ML-HSE06 + SOC gives the In0.5Al0.1875Ga0.3125As/InAlAs (68.75% In) heterojunction, strained to InAs (001) (remark: this method failed a lab check) a conduction-band offset (In0.6875Al0.3125As minus In0.5Al0.1875Ga0.3125As) of 0.13 eV.
ML-HSE06 + SOC predicts that the In0.625Al0.375As0.5Sb0.5/AlGaSb (31.25% Al) heterojunction, strained to GaSb (110) (remark: this method failed a lab check) has a conduction-band offset (Al0.3125Ga0.6875Sb minus In0.625Al0.375As0.5Sb0.5) of 0.45 eV.
ML-HSE06 + SOC gives the InGaAs (56.25% In)/In0.875Al0.0625Ga0.0625P heterojunction, strained to In0.375Al0.625As (001) (remark: this method failed a lab check) a conduction-band offset (In0.875Al0.0625Ga0.0625P minus In0.5625Ga0.4375As) of 0.40 eV.
ML-HSE06 + SOC predicts that Al0.125Ga0.875Sb/In0.5Al0.5As on InAs(110) (remark: this method failed a lab check) has a conduction-band offset (In0.5Al0.5As minus Al0.125Ga0.875Sb) of -0.61 eV.
ML-HSE06 + SOC predicts that the GaAs/AlAsP (75% P) heterojunction, strained to In0.1875Al0.8125P (001) (remark: this method failed a lab check) has a conduction-band offset (AlAs0.25P0.75 minus GaAs) of -0.38 eV.
ML-HSE06 + SOC predicts that the GaN/In0.0625Al0.3125Ga0.625N heterojunction, strained to GaN (0001) (remark: this method failed a lab check) has a conduction-band offset (In0.0625Al0.3125Ga0.625N minus GaN) of 0.16 eV.
ML-HSE06 + SOC gives In0.125Ga0.875As/In0.75Ga0.25P on InP(001) (remark: this method failed a lab check) a conduction-band offset (In0.75Ga0.25P minus In0.125Ga0.875As) of 0.25 eV.
ML-HSE06 + SOC gives the AlGaAs (31.25% Al)/InAlP (56.25% In) heterojunction, strained to GaAs (110) (remark: this method failed a lab check) a conduction-band offset (In0.5625Al0.4375P minus Al0.3125Ga0.6875As) of -0.12 eV.
ML-HSE06 + SOC predicts that GaAs/Al0.6875Ga0.3125As0.5625P0.4375 on AlAs0.875P0.125(001) (remark: this method failed a lab check) has a conduction-band offset (Al0.6875Ga0.3125As0.5625P0.4375 minus GaAs) of 0.04 eV.
ML-HSE06 + SOC predicts that the InP/In0.5Al0.125Ga0.375As heterojunction, strained to InP (001) (remark: this method failed a lab check) has a conduction-band offset (In0.5Al0.125Ga0.375As minus InP) of -0.18 eV.
ML-HSE06 + SOC gives the InAs/In0.125Al0.625Ga0.25Sb heterojunction, strained to InP (001) (remark: this method failed a lab check) a conduction-band offset (In0.125Al0.625Ga0.25Sb minus InAs) of 1.05 eV.
ML-HSE06 + SOC predicts that the GaAsSb (56.25% Sb)/AlSb heterojunction, strained to AlP0.0625Sb0.9375 (001) (remark: this method failed a lab check) has a conduction-band offset (AlSb minus GaAs0.4375Sb0.5625) of 0.90 eV.
ML-HSE06 + SOC predicts that In0.375Ga0.625Sb/In0.5Ga0.5Sb on GaSb(001) (remark: this method failed a lab check) has a conduction-band offset (In0.5Ga0.5Sb minus In0.375Ga0.625Sb) of 0.01 eV.
ML-HSE06 + SOC gives the Al0.125Ga0.875As0.8125P0.1875/GaAsSb (25% Sb) heterojunction, strained to GaAs0.3125Sb0.6875 (110) (remark: this method failed a lab check) a conduction-band offset (GaAs0.75Sb0.25 minus Al0.125Ga0.875As0.8125P0.1875) of -0.02 eV.
ML-HSE06 + SOC gives the In0.1875Al0.0625Ga0.75As/In0.5625Ga0.4375As0.1875P0.8125 heterojunction, strained to Ge (110) (remark: this method failed a lab check) a conduction-band offset (In0.5625Ga0.4375As0.1875P0.8125 minus In0.1875Al0.0625Ga0.75As) of 0.12 eV.
ML-HSE06 + SOC gives the In0.9375Ga0.0625As0.875Sb0.125/GaAsSb (81.25% Sb) heterojunction, strained to AlSb (001) (remark: this method failed a lab check) a conduction-band offset (GaAs0.1875Sb0.8125 minus In0.9375Ga0.0625As0.875Sb0.125) of 0.59 eV.
ML-HSE06 + SOC gives GaP0.1875Sb0.8125/In0.6875Ga0.3125As on GaSb(110) (remark: this method failed a lab check) a conduction-band offset (In0.6875Ga0.3125As minus GaP0.1875Sb0.8125) of -0.74 eV.
ML-HSE06 + SOC gives In0.875Ga0.125As/In0.5Al0.4375Ga0.0625As0.875Sb0.125 on Al0.1875Ga0.8125Sb(001) (remark: this method failed a lab check) a conduction-band offset (In0.5Al0.4375Ga0.0625As0.875Sb0.125 minus In0.875Ga0.125As) of 0.54 eV.
ML-HSE06 + SOC gives the In0.3125Al0.25Ga0.4375As/Zn0.6875Cd0.3125Se0.75Te0.25 heterojunction, strained to In0.03Al0.97P (110) (remark: this method failed a lab check) a conduction-band offset (Zn0.6875Cd0.3125Se0.75Te0.25 minus In0.3125Al0.25Ga0.4375As) of -0.10 eV.
ML-HSE06 + SOC gives the AlGaAs (12.5% Al)/AlGaAs (25% Al) heterojunction, strained to GaAs (110) (remark: this method failed a lab check) a conduction-band offset (Al0.25Ga0.75As minus Al0.125Ga0.875As) of 0.10 eV.
ML-HSE06 + SOC predicts that the InP/InAlAs (43.75% In) heterojunction, strained to GaAs (001) (remark: this method failed a lab check) has a conduction-band offset (In0.4375Al0.5625As minus InP) of 0.37 eV.
ML-HSE06 + SOC predicts that Si/Al0.5625Ga0.4375As0.4375P0.5625 on Ge(001) (remark: this method failed a lab check) has a conduction-band offset (Al0.5625Ga0.4375As0.4375P0.5625 minus Si) of 0.64 eV.
ML-HSE06 + SOC predicts that In0.25Ga0.75As0.25Sb0.75/GaAs0.125Sb0.875 on AlAs0.375Sb0.625(001) (remark: this method failed a lab check) has a conduction-band offset (GaAs0.125Sb0.875 minus In0.25Ga0.75As0.25Sb0.75) of 0.22 eV.
ML-HSE06 + SOC gives In0.25Ga0.75P/Si on AlAs(001) (remark: this method failed a lab check) a conduction-band offset (Si minus In0.25Ga0.75P) of -0.80 eV.